Within ML-r2SCAN+rVV10, R-3m KLaO2(10-14) on P-3m1 CaMg2N2(0001) (remark: this method failed a lab check) is found to have a work per unit area to separate the interface into two free surfaces of 0.80 J/m2.
a film of nickel disilicide (111) (Fm-3m) on silver iodide (110) (F-43m) was studied in ML-r2SCAN+rVV10 (remark: this method failed a lab check), where its work per unit area to separate the interface into two free surfaces equals 0.53 J/m2.
a film of barium fluoride (110) (Fm-3m) on alumina (100) (C2/m) was studied in ML-r2SCAN+rVV10 (remark: this method failed a lab check), where its work per unit area to separate the interface into two free surfaces equals 0.63 J/m2.
Within ML-r2SCAN+rVV10, a film of sodium (100) (Im-3m) on ErNiSb (100) (F-43m) (remark: this method failed a lab check) is found to have a work per unit area to separate the interface into two free surfaces of 1.03 J/m2.
Within ML-r2SCAN+rVV10, Fm-3m CeO2(111) on P63mc CdBr2(0001) [4H polytype] (remark: this method failed a lab check) is found to have a work per unit area to separate the interface into two free surfaces of 0.28 J/m2.
Within ML-r2SCAN+rVV10, a film of TiTc (100) (Pm-3m) on silicon (110) (Fd-3m) (remark: this method failed a lab check) is found to have a work per unit area to separate the interface into two free surfaces of 4.79 J/m2.
Within ML-r2SCAN+rVV10, Fm-3m Th(100) on P4/nmm LaOF(101) (remark: this method failed a lab check) is found to have a work per unit area to separate the interface into two free surfaces of 1.10 J/m2.
Within ML-r2SCAN+rVV10, a film of silicon (110) (Fd-3m) on Pd13Te3 (100) (Fd-3m) (remark: this method failed a lab check) is found to have a work per unit area to separate the interface into two free surfaces of 3.39 J/m2.